Calculated results with some random noise added

Formula  Case  Method  Remark  Result
monoclinic HfO2  Al_Hf-S_O pair  approximate HSE06  a level of Al_Hf–S_O may be missing  binding energy (positive if they attract) (Fermi level at the conduction band's bottom) 1.11 eV
α-GaN  C_Ga-Sc_Ga pair  approximate HSE06  -  equilibrium binding energy at the conduction band's bottom 0.6 eV
Al2O3  0 state of Mn_int, θ-phase, unpaired electrons: 3  approximate HSE06  -  diffusion barrier (along [0 1 0]) 0.06 eV
monoclinic ZrO2  Al on Zr's site next to N on O's site  approximate HSE06  Al_Zr–N_O(+6) has rearranged away from the named sites; Al_Zr–N_O(+6) may not be converged; the host may rearrange around Al_Zr(+1)  binding energy of the complex formed via Al_Zr(+1) + N_O(+5) → Al_Zr–N_O(+6) 3.44 eV